Properties predicted by machine learning for materials that may not exist

Compound	Theory	Remark	Electron barrier height [eV]
monoclinic Nb2Se(100)/cubic Ar(110) interface	ML-r²SCAN+rVV10 with HSE06 band edges	this method failed a lab check	3.26
α-Ga(111)/CsCl-type TlCl(100) interface	ML-r²SCAN+rVV10 with HSE06 band edges	this method failed a lab check	0.63
hexagonal LiPd(10-11)/cubic TiCoSb(110) interface	ML-r²SCAN+rVV10 with HSE06 band edges	this method failed a lab check	0.67
rhombohedral Bi(0001)/cubic NaCl(100) interface	ML-r²SCAN+rVV10 with HSE06 band edges	this method failed a lab check	3.07
cubic YPt3(100)/perovskite GdScO3(001) interface, fit 2	ML-r²SCAN+rVV10 with HSE06 band edges	this method failed a lab check; 4f levels left out	3.37
cubic LaCd(111)/cubic BAs(110) interface	ML-r²SCAN+rVV10 with HSE06 band edges	this method failed a lab check	1.37
D88 Ti5Si3(0001)/hexagonal MoTe2(0001) interface	ML-r²SCAN+rVV10 with HSE06 band edges	this method failed a lab check	0.36
rhombohedral PdCoO2(0001)/cubic BaSnO3(100) interface	ML-r²SCAN+rVV10 with HSE06 band edges	this method failed a lab check	-0.13
P63/mmc MnAs(10-10) on Fm-3m LaN(100)	ML-r²SCAN+rVV10 with HSE06 band edges	this method failed a lab check	-0.05
pyrite-type CuS2(100)/hexagonal WS2(0001) interface	ML-r²SCAN+rVV10 with HSE06 band edges	this method failed a lab check	1.25
orthorhombic RuB2(001)/cubic InSb(110) interface	ML-r²SCAN+rVV10 with HSE06 band edges	this method failed a lab check	-0.17
Pmmn Cu3Ge(100) on P42/nmc ZrO2(001)	ML-r²SCAN+rVV10 with HSE06 band edges	this method failed a lab check	1.30
cubic LaPt2(111)/double perovskite Ca3WO6(001) interface, fit 3	ML-r²SCAN+rVV10 with HSE06 band edges	this method failed a lab check	0.51
orthorhombic IrSi(010)/tetragonal PbTiO3(100) interface	ML-r²SCAN+rVV10 with HSE06 band edges	this method failed a lab check	0.44
orthorhombic Ru4Si3(001)/rhombohedral Sb2Te3(0001) interface	ML-r²SCAN+rVV10 with HSE06 band edges	this method failed a lab check	-0.08
fcc Co(111)/post-perovskite CaPtO3(010) interface	ML-r²SCAN+rVV10 with HSE06 band edges	this method failed a lab check	1.27
C2 Ni5Ge3(100) on Pnma CaH2(100)	ML-r²SCAN+rVV10 with HSE06 band edges	this method failed a lab check	1.71
hexagonal WN(10-10)/thortveitite-type In2Si2O7(110) interface	ML-r²SCAN+rVV10 with HSE06 band edges	this method failed a lab check	0.80
hexagonal MgB2(10-10)/rhombohedral ZnSnO3(11-20) interface	ML-r²SCAN+rVV10 with HSE06 band edges	this method failed a lab check	-0.25
P4132 Ta3Al2C(110) on I4/mmm Ca4Bi2O(001)	ML-r²SCAN+rVV10 with HSE06 band edges	this method failed a lab check	0.64
fcc Rh(111)/rock-salt MgO(100) interface	ML-r²SCAN+rVV10 with HSE06 band edges	this method failed a lab check	3.82
P6/mmm ScB2(11-20) on P63mc InN(10-10), fit 2	ML-r²SCAN+rVV10 with HSE06 band edges	this method failed a lab check	-0.87
trigonal TiSe2(0001)/cubic Cs2PtCl6(100) interface	ML-r²SCAN+rVV10 with HSE06 band edges	this method failed a lab check	2.18
tetragonal CuAl2(110)/cubic Cu3TaS4(110) interface	ML-r²SCAN+rVV10 with HSE06 band edges	this method failed a lab check	1.17
P6/mmm TaB2(10-11) on R-3c Al2O3(0001)	ML-r²SCAN+rVV10 with HSE06 band edges	this method failed a lab check	4.69
Pnnm CuSe2(101) on P63mc AlN(10-10)	ML-r²SCAN+rVV10 with HSE06 band edges	this method failed a lab check	3.44
Fm-3m Au(100) on R-3c GaBO3(10-11)	ML-r²SCAN+rVV10 with HSE06 band edges	this method failed a lab check	2.48
Cmcm SrSn(010) on Cmc21 Si2N2O(010)	ML-r²SCAN+rVV10 with HSE06 band edges	this method failed a lab check	3.42
tetragonal CoGa3(100)/cubic BaTe(100) interface	ML-r²SCAN+rVV10 with HSE06 band edges	this method failed a lab check	0.69
NaCl-type ThSe(100)/rhombohedral CuInO2(01-12) interface	ML-r²SCAN+rVV10 with HSE06 band edges	this method failed a lab check	-0.01
orthorhombic TiSi(110)/tetragonal KGa3(112) interface	ML-r²SCAN+rVV10 with HSE06 band edges	this method failed a lab check	0.40
tetragonal Sn(100)/rhombohedral ZnTiO3(10-14) interface	ML-r²SCAN+rVV10 with HSE06 band edges	this method failed a lab check	0.98